ML-r2SCAN gives orthorhombic SrCa4Mg2 in Cmmm a B0 of 19.0 GPa.
ML-r2SCAN predicts that tetragonal HfTl2SO in I41md has a B0 of 39.6 GPa.
ML-r2SCAN gives monoclinic Zn16Hf7IO32 in C2/m a B0 of 142 GPa.
ML-r2SCAN gives tetragonal Sc3Ni2In in P4/mmm a B0 of 95 GPa.
ML-r2SCAN predicts that tetragonal CaSnGa2Al in I-4m2 has a B0 of 57 GPa.
ML-r2SCAN+rVV10 gives trigonal Hg6SSe5 in P-31c a B0 of 42.1 GPa.
ML-r2SCAN gives tetragonal LaZn2Bi in P4/mmm a B0 of 57 GPa.
ML-r2SCAN+rVV10 predicts that trigonal TlBiSnS3 in P3m1 has a B0 of 42.5 GPa.
ML-r2SCAN gives rhombohedral NaTi3N4 in R-3m a B0 of 193 GPa.
ML-r2SCAN+U predicts that orthorhombic Sr15NbTe4O28 in Imm2 has a B0 of 94 GPa.
ML-r2SCAN predicts that Fe5Ca6 in Immm has a B0 of 34.4 GPa.
ML-r2SCAN predicts that trigonal Ba3SrMg16Co6Pt2 in P3m1 has a B0 of 38.8 GPa.
ML-r2SCAN+rVV10 predicts that rhombohedral Cu6V2MnS7 in R3m has a B0 of 69 GPa.
ML-r2SCAN gives hexagonal NaLu2Se3 in P63/mmc a B0 of 52 GPa.
ML-r2SCAN gives monoclinic Ba6Pt3Sb in P21/m a B0 of 27.1 GPa.
ML-r2SCAN gives orthorhombic Pd5AuP2 in Immm a B0 of 156 GPa.